amorphous Se-As-Te-Ge (28 at.% As, 21 at.% Te and 11 at.% Ge, balance Se) by ML-r2SCAN+rVV10 (remark: a learned potential made the glass) -> energy of formation 0.0 eV/atom
amorphous Y₂₈.₄Hf₁₀.₅O₅₆.₂N₄.₉ by ML-r2SCAN+rVV10 (remark: a learned potential made the glass) -> energy of formation -3.6 eV/atom